Rough figures, taken from calculations and perturbed at random.

The approximate r²SCAN+rVV10 work of separation for SrMg₂Bi₂(0001) with a SiC(110) (F4̄3m) overlayer is about 2.0 J/m².
The work of separation obtained with approximate r²SCAN+rVV10 for MgPSe₃(0001) with a ZnF₂(101) overlayer is about 0.18 J/m².
Modelling CaMg₂Sb₂(0001) with a GaPO₄(0001) overlayer with approximate r²SCAN+rVV10, one finds that the work of separation is about 2.16 J/m².
The approximate r²SCAN+rVV10 number for the work of separation of Pm-3m ZrIr3(100) on I41/amd TiO2(112) (remark: this method failed a lab check: work of separation) is about 2.34 J/m².
The predicted work of separation for the Ag(111)/TiAl-terminated antiperovskite-structured Ti₃AlN(001) interface, using approximate r²SCAN+rVV10, is about 2.27 J/m².
The approximate r²SCAN+rVV10 functional places the work of separation for RbHoSe₂(101̄4) with a Sr₂NI(101̄4) overlayer at about 0.4 J/m².
The short answer is that the approximate r²SCAN+rVV10 work of separation for P-4m2 AlInP2(100) [zincblende (110)] on P213 RuSi(110) is 2.26 J/m².
With the approximate r²SCAN+rVV10 functional, the work of separation for SrNiF₆(101̄0) with a HgCdTe₂(100) [zincblende (110)] overlayer works out to 0.63 J/m².
As for Pr(0001) with a MoB(001) overlayer, the work of separation with approximate r²SCAN+rVV10 comes out at about 3.23 J/m².
Result for LiCl(100) with a PdSe(001) overlayer, approximate r²SCAN+rVV10 level, work of separation: 0.72 J/m².
The value we adopt for the approximate r²SCAN+rVV10 work of separation of AgYTe₂(001) with a MoP(101̄0) overlayer (remark: this method failed a lab check: work of separation) is 0.26 J/m².
